# Predictions of a model fitted to DFT for materials that may not exist (not first-principles results)

When a neutral In vacancy (VIn) in NiIn5 (space group I4/mcm, No. 140) (In-rich regime) is calculated with ML-r2SCAN, the unrelaxed formation energy is 0.83 eV. When Y2MnAl3 (space group R-3m, No. 166) is calculated with ML-r2SCAN, the largest atomic moment is 3.79 μB.